Every entry in this file is a machine-learned estimate of what the listed functional would return, not a calculated or measured result. Some random noise has been added.

Our ML-predicted HSE06 estimate of the total vacancy-dopant binding energy for a vacancy decorated with one Se and three P on adjacent substitutional sites in Ge (Fd-3m) (remark: all defects neutral) is about 6.5 eV.
Using ML-predicted HSE06, we find that the pairwise binding energy for P occupying one Ge site and Fe substituting for Ge on neighbouring sites in SiGe (remark: all defects neutral) is 1.5 eV.
According to ML-predicted HSE06, the complex binding energy (sum of the two neutral formation energies minus that of the neutral pair) for the 1NN complex of a single Pd interstitial with substitutional W in germanium equals 1.0 eV.
Our ML-predicted HSE06 estimate of the binding energy (energy released when two neutral defects form a neutral pair) for a complex of Ca at a site normally held by Ge and Ba substituting for Ge at nearest-neighbour separation in germanium is 2.4 eV.
[ML-predicted HSE06] The cumulative binding energy for a vacant site bordered by two N and two Be in substitutional positions in germanium (remark: all defects neutral) is 4.66 eV.
Based on ML-predicted HSE06, the stepwise interstitial binding energy for a vacancy decorated with two Sb on adjacent substitutional sites in silicon with an interstitial N atom attached (remark: all defects neutral) is estimated at 2.7 eV.
